Predictions of a model fitted to DFT (not first-principles results).

When CNO6Zr3 (P3121, #152) is calculated with ML-r2SCAN, the predicted electronic band gap is 1.84 eV.